Predictions of a model fitted to DFT for known or invented materials:

formula, symmetry, method, d ln M/d ln V
KNa2FeV2O8, "P-3, no. 147", ML-r2SCAN+U, 0.02
Ta6Cr3Fe2CoC9, "Cm, no. 8", ML-r2SCAN, 2.02
V3PtB4, Pmmm, ML-r2SCAN, 7.33
SrFeCoC2, Pnma, ML-r2SCAN, 4.29
Cs2ReI6, "P2_1/c, no. 14", ML-r2SCAN+rVV10, 0.08
Hf3Mn2Ag, P4/mmm, ML-r2SCAN, 2.51
Ba2YReO6, Fm-3m, ML-r2SCAN, 0.18
Ga3IrO4, P4122, ML-r2SCAN, 0.98
RuZr5, "Cmmm, no. 65", ML-r2SCAN, 4.95
Nb3MgMn8, "P3m1, no. 156", ML-r2SCAN, 1.76
Mg2ZnFeGePt2, "I-4m2, no. 119", ML-r2SCAN, 0.61
BaVS3 (barium vanadium trisulfide), "P6_3/mmc, no. 194", ML-r2SCAN, 0.84
Cr6GaAg, "Pm-3, no. 200", ML-r2SCAN, 0.86
MnAuO3, P21/m, ML-r2SCAN+U, 0.18
BiNi2AlO6, "R3, no. 146", ML-r2SCAN+U, 0.11
C2H8Co3O10S2, "P2_1/c, no. 14", ML-r2SCAN+rVV10, 0.03